Calculated results with some random noise added

Crystal; Symmetry; Case; Functional; Remark; Result
ordered Hf0.5Zr0.5O2; Pc; defect pair of a Sc dopant on a Hf site and a Si dopant on a Hf site, ordered alloy phase; approximate HSE06; -; complex binding energy for neutral defects (positive if bound) 0.44 eV
monoclinic HfO2; -; defect pair of a Sn dopant on a Hf site and a Ta dopant on a Hf site; approximate HSE06; -; complex binding energy for (Sn_Hf-Ta_Hf) (q = +1) from Sn_Hf (q = 0) + Ta_Hf (q = +1) (positive if bound) -0.39 eV
diamond cubic Si; Fd-3m; defect pair of Bi at a substitutional site and Pt at a substitutional site; approximate HSE06; at or just beyond a band edge in HSE06; trap level Et − Ev (+2/+1) 0.57 eV
wurtzite GaN; P63mc; defect pair of a Ca dopant on a Ga site and a Sc dopant on a Ga site; approximate HSE06; -; trap level Et − Ev (+1/0) 0.35 eV